formula & symmetry & case & functional & remark & result \\
\hline
BaZrWN₄ & P2₁/m, #11 & - & ML-r2SCAN & - & mean electron effective mass 1.28 electron masses \\
MnAl₂Te₄ (100) & Fd3̄m, #227 & - & ML-r2SCAN+rVV10 & - & ionization potential 5.39 eV \\
Ba₂Mg₅Pb₃ (110) & Ibam, #72 & - & ML-r2SCAN & - & surface energy 0.60 J/m² \\
AlAsTe₃ & R3m, #160 & neutral v_As defect, As-rich conditions & ML-r2SCAN+rVV10 & - & formation energy 0.74 eV \\
NaCaNiH₆ & F4̄3m, #216 & - & ML-r2SCAN & - & estimated band gap 0.00 eV \\
Sc₂SbS (101̄4) & R3̄m, #166 & - & ML-RPBE & - & adsorption energy of H by RPBE 0.29 eV \\
SrCuMn₂O₅ & P2₁/c, #14 & - & ML-r2SCAN+U & - & shear modulus 59 GPa \\
Zr₃Cu₃Al₂ & P6₃/mcm, #193 & neutral v_Cu defect, Cu-rich conditions & ML-r2SCAN & - & formation energy 1.52 eV \\
Ca₂MgAu₃Sb₄ & P4̄m2, #115 & - & ML-HSE06 & - & estimated band gap 0.00 eV \\
ZrNb₃C₄ (011̄3) & P3̄m1, #164 & - & ML-PBEsol & - & surface energy 2.55 J/m² \\
Ba6GeO8 & Fm-3m & - & an ML model of an optimally tuned hybrid & - & estimated band gap 3.15 eV \\
zinc zirconate & P6₃mc, #186 & - & ML-r2SCAN & - & mean linear thermal expansion at 300 K 6.6 ppm/K \\
AgP₁₅ & P1̄, #2 & C_P defect & ML-r2SCAN+rVV10 with HSE06 band edges & further charges may be stable & transition level above valence band (0/-1) 0.60 eV \\
GaAlAs₂ & P4̄m2, #115 & interchange of one Al atom and one Ga atom, charge: 0 & ML-r2SCAN & - & energy to exchange two nearby atoms -0.02 eV \\
SrCdF₄ & Cmc2₁, #36 & - & ML-DD-r2SCANH with spin-orbit coupling & - & estimated band gap 9.18 eV \\
CuBS₂(110)/WSe₂(0001) heterostructure & - & - & ML-r2SCAN+rVV10 with HSE06 band edges & - & valence offset (film less substrate) -0.99 eV \\
amorphous Te33Pb26Co24B17 oxide & - & - & ML-r2SCAN+rVV10 & a learned potential made the glass & Young's modulus 39.7 GPa \\
GaSb(100)/PdSe₂(001) heterostructure & - & - & ML-r2SCAN+rVV10 with HSE06 band edges & - & valence offset (film less substrate) 0.48 eV \\
Ca₆La₆Sc₃Ga₅Sn₆ & P6̄m2, #187 & - & ML-r2SCAN & - & plasma frequency 1.40 eV \\
La2PtHg & Fm-3m & (110) surface & ML-BEEF-vdW, on RPBE's structures & - & adsorption energy of CO by BEEF-vdW -1.15 eV \\
Zr3Se7 & C2/m & (001) surface & ML-r2SCAN & - & surface energy 0.06 J/m² \\
Ca₂SiSnSe₆ & Pbcn, #60 & - & ML-r2SCAN+rVV10 & - & hole mass 1.62 m_e \\
RhO2 on ZnO(10-10) & - & - & ML-r2SCAN with HSE06 band edges & this method failed a lab check & electron barrier 1.15 eV \\
BeGeAsP3N & C2/c & - & ML-r2SCAN & - & static dielectric constant 11.3 \\
HfPd₇S₄ & P3̄1m, #162 & Pd diffusing interstitially, path: the easiest & ML-r2SCAN on a learned potential's paths & - & migration barrier 0.55 eV \\
P63/mmc Zr(0001) on Ia-3 In2O3(100) & - & - & ML-r2SCAN+rVV10 with HSE06 band edges & this method failed a lab check & electron barrier -0.59 eV \\
Au & Fm-3m & dilute W solute & ML-r2SCAN & - & heat of solution from its element 2.44 eV \\
Ca₂ZnPN (001) & P4/mmm, #123 & - & ML-r2SCAN & - & surface energy 0.95 J/m² \\
C₂H₇NaO₄S₂ & Pna2₁, #33 & absolute temperature 300 K & ML-r2SCAN+rVV10 & - & isotopically pure lattice thermal conductivity 1.10 W/(m K) \\
magnesium & P6₃/mmc, #194 & isolated Si solute atom & ML-r2SCAN & - & heat of solution from its element 0.08 eV \\
Pt3V on amorphous HfSiO4 with 2 O/nm² between them & - & - & ML-r2SCAN & a learned potential made the glass; this method failed a lab check & effective work function 5.33 eV \\
CrNb7(P2O7)8 & Imm2 & - & ML-PBEsol & - & shear modulus 37.5 GPa \\